rhombohedral AlTeS2 (space group R-3m) / ML-r2SCAN / interband ε2 (0.75 eV) 3.5
orthorhombic intermetallic NiZnHf (space group Pmmm) / ML-r2SCAN / interband ε2 (0.75 eV) 42
orthorhombic La4Y8AlGaIr3Pt3 (space group Amm2) / ML-r2SCAN / interband ε2 (0.75 eV) 49
orthorhombic Sr3Zr4MnGa9Co6 (space group Amm2) / ML-r2SCAN / interband ε2 (0.75 eV) 36
Fe2TiSi (space group P4/mmm) / ML-r2SCAN / interband ε2 (0.75 eV) 14
ScReB6Mo (space group I4mm) / ML-r2SCAN / interband ε2 (0.75 eV) 37
tetragonal intermetallic Hf2RhSn (space group P4/mmm) / ML-r2SCAN / interband ε2 (0.75 eV) 43
orthorhombic intermetallic Dy3In2Ga9 (space group Immm) / ML-r2SCAN / interband ε2 (0.75 eV) 67
tetragonal intermetallic Pt12RhAl3 (space group P4/mmm) / ML-r2SCAN / interband ε2 (0.75 eV) 66
monoclinic intermetallic Zr2IrBi (space group P21/m) / ML-r2SCAN / interband ε2 (0.75 eV) 29
monoclinic gold chromium tin telluride (AuCrSnTe5) (space group Cm) / ML-r²SCAN+rVV10 / interband ε2 (0.75 eV) 18
FeIrPdPt (space group I-4m2) / ML-r2SCAN / interband ε2 (0.75 eV) 77
hexagonal intermetallic TiZrSn (space group P63/mmc) / ML-r2SCAN / interband ε2 (0.75 eV) 46
monoclinic intermetallic Y6Mg3Ni4Rh2 (space group C2) / ML-r2SCAN / interband ε2 (0.75 eV) 51
tetragonal intermetallic ZrIn (space group I41/amd) / ML-r2SCAN / interband ε2 (0.75 eV) 38
monoclinic strontium rhodium arsenide (SrRhAs) (space group P21/c) / ML-r²SCAN+rVV10 / interband ε2 (0.75 eV) 29
Hf2Pd9Sb (space group P4/mmm) / ML-r2SCAN / interband ε2 (0.75 eV) 28
cubic intermetallic Mn2Fe11Ga3 (space group Pm-3m) / ML-r2SCAN / interband ε2 (0.75 eV) 53
rhombohedral lanthanum ruthenium silicide (La2Ru3Si) (space group R-3m) / ML-r2SCAN / interband ε2 (0.75 eV) 60
Y2BeGaN (space group P4/mmm) / ML-r2SCAN / interband ε2 (0.75 eV) 23
tetragonal intermetallic Zr12Zn3In (space group P4/mmm) / ML-r2SCAN / interband ε2 (0.75 eV) 64
monoclinic Hf4NTe2Se (space group P2/m) / ML-r2SCAN / interband ε2 (0.75 eV) 24
MnRhGa (space group P63/mmc) / ML-r2SCAN / interband ε2 (0.75 eV) 30
hexagonal intermetallic BaPdZn (space group P63/mmc) / ML-r2SCAN / interband ε2 (0.75 eV) 24